Mg$_{9}$Ba$_{4}$SiP$_{10}$ in P4$_{2}$/nmc, no. 137
functional: ML-r2SCAN+rVV10
negative ratio of transverse to axial strain: 0.24

Rh$_{14}$Sc$_{7}$MgTb$_{2}$ in Fm-3m, no. 225
functional: ML-r2SCAN
negative ratio of transverse to axial strain: 0.33

LaBi2F9 in P-3m1
functional: ML-r2SCAN+U
negative ratio of transverse to axial strain: 0.35

WTa$_{2}$B in P2$_{1}$/c, no. 14
functional: ML-r2SCAN
negative ratio of transverse to axial strain: 0.26

Ba$_{5}$CsGe$_{4}$ in I4/mcm, no. 140
functional: ML-r2SCAN+rVV10
negative ratio of transverse to axial strain: 0.25

C$_{5}$H$_{6}$N$_{2}$O$_{5}$ in P-1, no. 2
functional: ML-r2SCAN+rVV10
negative ratio of transverse to axial strain: 0.30

YCu2Ni4Ge2Au2 in I4/mmm
functional: ML-r2SCAN
negative ratio of transverse to axial strain: 0.37

Ba$_{3}$OS$_{2}$ in Pnma, no. 62
functional: ML-r2SCAN+rVV10
negative ratio of transverse to axial strain: 0.28

V$_{6}$S$_{13}$ in Cm, no. 8
functional: ML-r2SCAN+U
negative ratio of transverse to axial strain: 0.24

Hf7CuGeB6 in P6/mmm
functional: ML-r2SCAN
negative ratio of transverse to axial strain: 0.22

Mg$_{4}$BaGe$_{2}$Si in P4/mmm, no. 123
functional: ML-r2SCAN
negative ratio of transverse to axial strain: 0.17

Mg$_{5}$Ge$_{2}$Bi in I4/mcm, no. 140
functional: ML-r2SCAN
negative ratio of transverse to axial strain: 0.27

CuZn$_{3}$La$_{4}$ in Pm, no. 6
functional: ML-r2SCAN
negative ratio of transverse to axial strain: 0.35

HgAsAl in R3m, no. 160
functional: ML-r2SCAN+rVV10
negative ratio of transverse to axial strain: 0.29

VIrBe4 in P63mc
functional: ML-r2SCAN
negative ratio of transverse to axial strain: 0.18

Nb$_{2}$O$_{5}$ in Pbam, no. 55
functional: ML-r2SCAN
negative ratio of transverse to axial strain: 0.33